| compound | method | valence band discontinuity ΔE_v (positive if higher in the film) [eV] |
|---|---|---|
| orthorhombic calcium hydride (011)/tetragonal tellurium dioxide (101) | ML-r2SCAN+rVV10 with HSE06 band edges | 0.92 |